Machine-learning estimates, not calculations

At the ML-r2SCAN+rVV10 level, a film of fcc Co(100) on cubic BaMoO₃(100) shows a work of separation of 2.77 J/m2. According to ML-r2SCAN+rVV10, a film of trigonal CaZn₂As₂(0001) on rhombohedral RbNdO₂(0001) has a work of separation of 0.42 J/m2. At the ML-r2SCAN+rVV10 level, a film of CsCl-type ThTe(110) on hexagonal NbSi₂(101̄0) shows a work of separation of 2.33 J/m2. At the ML-r2SCAN+rVV10 level, a film of rhombohedral KNdTe₂(101̄1) on tetragonal La₂Pd₂O₅(100) shows a work of separation of 0.91 J/m2. At the ML-r2SCAN+rVV10 level, a film of cubic ScPt(110) on orthorhombic PtSi(101) shows a work of separation of 2.95 J/m2. At the ML-r2SCAN+rVV10 level, R-3m Y2C(0001) on Fm-3m YH2(110) shows a work of separation of 1.35 J/m2. According to ML-r2SCAN+rVV10, a film of cubic BaMoO₃(100) on hexagonal LaGa₂(101̄1) has a work of separation of 2.01 J/m2. According to ML-r2SCAN+rVV10, a film of hexagonal LaZn₅(112̄1) on hexagonal SrPd₅(101̄0) has a work of separation of 3.75 J/m2. According to ML-r2SCAN+rVV10, a film of orthorhombic NiSi(001) on cubic KCl(100) (remark: this method failed a lab check: work of separation) has a work of separation of 0.39 J/m2. According to ML-r2SCAN+rVV10, P-3m1 HfTe2(0001) on Fm-3m NaBr(110) (remark: this method failed a lab check: work of separation) has a work of separation of 0.2 J/m2. At the ML-r2SCAN+rVV10 level, Pm-3m SmRh(100) on Cmcm ScGe2(021) shows a work of separation of 3.58 J/m2. At the ML-r2SCAN+rVV10 level, a film of tetragonal Cr₅B₃(101) on perovskite KMgH₃(100) (remark: this method failed a lab check: work of separation) shows a work of separation of 1.23 J/m2. According to ML-r2SCAN+rVV10, a film of monoclinic Ni₃Sn₄(001) on tetragonal HfH₂(101) has a work of separation of 2.2 J/m2. According to ML-r2SCAN+rVV10, a film of tetragonal CuInSe₂(101) on wurtzite-derived Zn₂PN₃(100) has a work of separation of 0.7 J/m2. At the ML-r2SCAN+rVV10 level, a film of cubic Co₂MnGa(110) on hexagonal Ta₄AlC₃(0001) shows a work of separation of 4.79 J/m2. At the ML-r2SCAN+rVV10 level, a film of cubic La(100) on β-W(110) shows a work of separation of 3.29 J/m2. According to ML-r2SCAN+rVV10, In(101) on TaN(10−11) (ε-TaN structure) (remark: this method has passed no lab check, and failed one on pairs that react) has a work of separation of 1.68 J/m2. At the ML-r2SCAN+rVV10 level, a film of cubic LaNi₂(100) on rhombohedral BaGeF₆(011̄2) (remark: this method failed a lab check: work of separation) shows a work of separation of 0.98 J/m2. According to ML-r2SCAN+rVV10, R-3m Pt3Te4(0001) on P-3m1 Ac2O3(01-11) (remark: this method failed a lab check: work of separation) has a work of separation of 1 J/m2. At the ML-r2SCAN+rVV10 level, I4/mcm Mo5Si3(110) on R-3m KLaO2(10-14) (remark: this method failed a lab check: work of separation) shows a work of separation of 0.97 J/m2. At the ML-r2SCAN+rVV10 level, a film of rhombohedral LaCuO₃(011̄2) on monoclinic BiO₂(100) (remark: this method failed a lab check: work of separation) shows a work of separation of 0.94 J/m2. According to ML-r2SCAN+rVV10, a film of fcc Cu(110) on tetragonal Zr₅Te₄(100) has a work of separation of 1.11 J/m2. According to ML-r2SCAN+rVV10, a film of cubic YB₆(111) on tetragonal TaO₂(101) has a work of separation of 2.27 J/m2. According to ML-r2SCAN+rVV10, P63/mcm Zr5Al3C(10-10) on P6/mmm YSi2(10-10) has a work of separation of 2.9 J/m2. At the ML-r2SCAN+rVV10 level, a film of orthorhombic ZnGeN₂(010) on orthorhombic BaSiN₂(010) shows a work of separation of 0.66 J/m2. At the ML-r2SCAN+rVV10 level, Cu(111) on C(001) (diamond structure) (remark: this method failed its lab check) shows a work of separation of 2.69 J/m2. According to ML-r2SCAN+rVV10, Cmcm NiB(110) on Fd-3m SrPd2(100) has a work of separation of 2.79 J/m2. At the ML-r2SCAN+rVV10 level, a film of cubic HfW₂(110) on rock-salt MgO(100) (remark: this method failed a lab check: work of separation) shows a work of separation of 1.52 J/m2. According to ML-r2SCAN+rVV10, P63/mmc Ti(0001) on R-3m Pt2Te3(0001) has a work of separation of 2.24 J/m2. At the ML-r2SCAN+rVV10 level, a film of orthorhombic Y₃Ge₅(001) on NaCl-type LiH(100) (remark: this method failed a lab check: work of separation) shows a work of separation of 0.69 J/m2. According to ML-r2SCAN+rVV10, a film of tetragonal Ti₃Ge(101) on TaN(101̄0) [P6̄2m] has a work of separation of 4.97 J/m2. At the ML-r2SCAN+rVV10 level, a film of hexagonal TiB₂(0001) on CsCl-type HoHg(111) shows a work of separation of 3.94 J/m2.